# Predictions of a model fitted to DFT for known or invented materials

amorphous gold-nitrogen (79 at.% Au and 21 at.% N) by ML-r2SCAN (remark: a learned potential made the glass; the modulus is about 15% above a fully relaxed glass's) → Young's modulus E 55 GPa
CaI6Th (P-31c, trigonal), (10-12) slab by ML-r²SCAN+rVV10 → surface energy σ 0.2 J m-2
O5SbV (P4/n, tetragonal), (102) slab by an ML model of the study of adsorption in HSE06+D4 (starting from r²SCAN's structures) → ΔE_ads(OH) at the HSE06-D4 level 1.8 eV
Hf6O13Sn (P-1, triclinic) by ML-r2SCAN → m_h* 3.1 m₀